Properties predicted by machine learning for real and hypothetical materials (not simulated directly)

Formula, Symmetry, Case, Theory, Remark, Result
TlNi3Ca2As4, Pm, -, ML-r2SCAN meta-GGA, -, unscreened plasma frequency 3.05 eV
Zn8Ti2La3Sb4As8, Immm, -, ML-r2SCAN+rVV10, -, ΔHf -0.65 eV/atom
amorphous Nb51Hf49 oxide, -, -, ML-r2SCAN+rVV10, a learned potential made the glass, E-modulus 102 GPa
Au6Ti4Sc3Zr3Mg, F-43m, -, ML-r2SCAN meta-GGA, -, elastic shear modulus 45.1 GPa
VCaAgO4, Pnma, point defect Mo_V, ML-r2SCAN with HSE06 band edges, further charges may be stable, (0/+1) charge transition level above the VBM 3.03 eV
KGeICl2, P21/m, -, ML-r2SCAN+rVV10, -, elastic shear modulus 6.5 GPa
cubic ErSb(100)/hexagonal Si3N4(10-10) stack, -, -, ML-r2SCAN+rVV10 with HSE06 band edges, this method failed a lab check; 4f levels left out, n-type barrier height 3.54 eV
Ti3Ba4O10, Fmm2, "point defect Ti_i, at the allowed chemical potentials that minimize its formation energy", ML-r2SCAN with HSE06 band edges, further charges may be stable, formation energy with the Fermi level at midgap -1.61 eV
C18H42O2OsP2, P1, point defect O_P, ML-r2SCAN with HSE06 band edges, further charges may be stable, (0/+1) charge transition level above the VBM 1.09 eV
melt-quenched amorphous Te46Se26Sb23Ga5, -, -, ML-r2SCAN+D3, a learned potential made the glass, ΔEf -0.08 eV/atom
NbScBa2O6, I4/m, T/K = 300, ML-r2SCAN meta-GGA, -, kL (no isotope scattering) 3.8 W/(m·K)
V2NbBaN5(110) surface, Cmcm, -, ML-r2SCAN meta-GGA, -, workfunction 2.86 eV
Ga3MgON3, P1, point defect Li_Mg, ML-DD-RSH-CAM, further charges may be stable, (-1/0) charge transition level above the VBM 1.44 eV
Ca0.5Pb0.5Zr0.25Hf0.75O3/PbTiO3 on NaTaO3(001), -, -, an ML model of a dielectric-dependent hybrid + spin-orbit coupling, this method failed a lab check, ΔEv (first layer relative to the second layer) -0.02 eV
Al4Pd2YBa, Amm2, -, ML-r2SCAN meta-GGA, -, unscreened plasma frequency 3.78 eV
V3B14As3O13, Pnna, -, ML-DFT (PBEsol), -, elastic shear modulus 50 GPa